## yttrium manganese chromium oxide (Y₂MnCrO₆) [P2₁/c, No. 14], 300 K
ML-r²SCAN+U results
percentage contribution of tunneling to thermal conductivity: 6.2

## Ag₃NbTe₂Se₂ [Cmm2, No. 35]
ML-r²SCAN+rVV10 shifted to the HSE06 gap results
threshold energy for direct absorption of 10 per micrometer: 2.57 eV

## UO₂(IO₃)₂ [P2₁/c, No. 14]
ML-r²SCAN+rVV10 results
ΔH_f (incl. SOC): -1.38 eV/atom

## N2H3Br3 [P21/m]
ML-r²SCAN+rVV10 results
predicted E_g^dir (with SOC): 2.09 eV

## Mg-Pt-Sn compound Mg₂Pt₃Sn₂ [R3m, No. 160]
ML-DFT (r2SCAN) results
ε_2 at 0.75 eV excluding the intraband (Drude) term: 43.2

## C14H12ClPdS11 [P21]
ML-r²SCAN+rVV10 results
C44: 7.1 GPa

## Ni2SnS4 [Cmmm]
ML-DFT (r2SCAN) results
κ_ph,min: 0.91 W m-1 K-1

## AsP [P6₃mc, No. 186]
ML-DFT (r2SCAN) results
cohesive energy: 3.08 eV/atom